Estimates, from a fitted model

ML-estimated high-frequency dielectric constant
Al0.64In0.117C0.013Ga0.23N (space group P63mc) is 4.53
Ga1.6Sc0.4O3 (space group C2/m) is 3.65
Ge0.94Y0.06O1.9 is 3.16
Cs6CuMo3As6O28 is 2.97
Cs0.581Mn0.249Fe1.72Se2 is 6.8
FeAs3 is 25.1
Sr3Ga0.03P2.97In is 8.0
Sr2CoW0.95S0.05O6 is 4.33